Estimates, from a fitted model

Each compound, then its ML-estimated dielectric constant
Sn0.7Ge0.3F4, 5.9
Zr0.41Ti0.59S2, 88
Ca2Ti2Nd2Ba2O11, 40.1
Pd3Ca2K2Se9, 13.7
O0.98S0.02, 4.13
Nb3Ba2RbO10, 53
CaTiGe3O9, 13.4
HfNa5GeF13, 6.9
TiAsSe3, 33.0
triclinic PAg3I6O18 (P-1), 9.6
Ba3Nd2Ti3S12, 30.8
ZnIF, 7.4
orthorhombic Mn2ErS5 (Pbam), 17.7
La2O9SeTi2, 25.9
RbNbZnO4, 8.7
BiNb0.4Ta0.6Cu0.007V0.006O4.022, 73
Co0.5Ni0.5Br2, 5.9
TiCsPO5, 17.1
AsZrAlO6, 14.1
Mg0.0305Mn0.45Zn0.5795Fe1.94O4, 15.5
Gd0.6Y0.4AlO3, 17.0
tetragonal VSmSr2O6 (I4/m), 21.9
Cd0.97Cu0.03S, 9.4
CaGeSi3O9, 7.5